Surrogate-model predictions

La2O3 [P-3m1], Cu migration by the vacancy mechanism, hexagonal, on La's site, paired with a vacancy of La, charge -5 by ML-predicted DFT-r2SCAN → migration barrier 1.26 eV
rutile germanium(IV) oxide, Cd_Ge-Na_Ge associate by estimated DFT-HSE06 → binding energy (positive if they attract) (Cd_Ge(0) + Na_Ge(0) → Cd_Ge–Na_Ge(0)) 1.45 eV
4H-carborundum, manganese interstitial migration, charge state +1 by ML-predicted DFT-r2SCAN → migration barrier 3.37 eV
InGaAs2 [P-4m2], Ru migration by the interstitial mechanism, ordered zinc-blende, charge +2 by ML-estimated DFT-r2SCAN → migration barrier 0.88 eV
corundum (aluminum(III) oxide), Sn_Al-Ta_Al associate by ML-DFT-HSE06 (remark: shallow levels aren't counted) → transition level below conduction band (+3/+2) 3.95 eV
beta-Ga2O3 [C2/m], Ca on Ga's site next to W on Ga's site by ML-predicted DFT-HSE06 → binding energy (positive if they attract) (Ca_Ga(-1) + W_Ga(+2) → Ca_Ga–W_Ga(+1)) 0.91 eV
monoclinic HfO2 [P21/c], Al on Hf's site next to Li on Hf's site by ML-DFT-HSE06 → binding energy (positive if they attract) (Al_Hf(-1) + Li_Hf(0) → Al_Hf–Li_Hf(-1)) 1.06 eV
zinc-blende gallium monophosphide, tungsten interstitial migration, charge state +2 by ML-estimated DFT-r2SCAN → migration barrier 1.45 eV
InGaZnO4 [P2/m], Mg on In's site next to interstitial F, an ordered alloy by estimated DFT-HSE06 (remark: shallow levels aren't counted) → transition level above valence band (+1/0) 0.51 eV
w-aluminium nitride, P_N-Cr_i associate by surrogate DFT-HSE06 → binding energy (positive if they attract) (P_N(0) + Cr_i(-1) → P_N–Cr_i(-1)) 0.57 eV
HfZrO4 [Pc], Mn migration by the interstitial mechanism, ordered ferroelectric, charge 0 by ML-estimated DFT-HSE06 → migration barrier 1.91 eV
anatase titanium(IV) oxide [I4_1/amd], Ga_Ti-Ge_Ti associate by ML-DFT-HSE06 (remark: shallow levels aren't counted) → transition level above valence band (+1/0) 0.7 eV